Estimated by a model fitted to DFT

Formula, Functional, Remark, Result
Al (001) in contact with TaN (101̄0) (tungsten carbide type), surrogate r²SCAN+rVV10, "this method has passed no lab check, and failed one on pairs that react", interface separation energy 2 J m⁻²
film of cubic CoGa (110) on orthorhombic YGe₃ (010), surrogate r²SCAN+rVV10, -, work of separation per unit area 2.83 J m⁻²
Fm-3m Ir(110) on P42/mnm ZnF2(110), surrogate r²SCAN+rVV10, this method failed a lab check: work of separation, work of separation per unit area 0.91 J m⁻²
Al (111) in contact with Sr-terminated orthorhombic perovskite-type SrHfO₃ (101), surrogate r²SCAN+rVV10, this method failed a lab check: a work of adhesion's change between two substrates, interface separation energy 1.19 J m⁻²
film of hexagonal Pd₂Ge (101̄0) on cubic FeNi₃ (110), surrogate r²SCAN+rVV10, -, work of separation per unit area 3.88 J m⁻²
P63/mmc Er(0001) on Fd-3m LuIr2(111), surrogate r²SCAN+rVV10, -, work of separation per unit area 4.39 J m⁻²
Pm-3m ScRh3(100) on F-43m GaAs(100), surrogate r²SCAN+rVV10, this method failed a lab check: work of separation, work of separation per unit area 3.67 J m⁻²
film of hexagonal LiPd (0001) on rhombohedral KDyS₂ (101̄4), surrogate r²SCAN+rVV10, this method failed a lab check: work of separation, work of separation per unit area 1.35 J m⁻²
Fm-3m TaN(100) on Pm-3m HoTl(110), surrogate r²SCAN+rVV10, -, work of separation per unit area 2.12 J m⁻²
film of cubic NbRuSb (110) on tetragonal AgInSe₂ (101), surrogate r²SCAN+rVV10, -, work of separation per unit area 1.65 J m⁻²
film of cubic ThN (111) on trigonal TiSe₂ (0001), surrogate r²SCAN+rVV10, -, work of separation per unit area 2.92 J m⁻²
film of cubic Cu₃Au (111) on tetragonal FePt (101), surrogate r²SCAN+rVV10, -, work of separation per unit area 3.49 J m⁻²
film of fluorite CaF₂ (111) on trigonal MgAl₂C₂ (101̄1), surrogate r²SCAN+rVV10, -, work of separation per unit area 0.84 J m⁻²
Fm-3m Rh2P(111) on Pm-3m LaSn3(100), surrogate r²SCAN+rVV10, -, work of separation per unit area 2.52 J m⁻²
Fm-3m Pt(100) on P-6m2 WC(10-11), surrogate r²SCAN+rVV10, -, work of separation per unit area 5.45 J m⁻²
Mo (110) in contact with sinoite-type Si₂N₂O (110), surrogate r²SCAN+rVV10, this method failed its lab check, interface separation energy 2.53 J m⁻²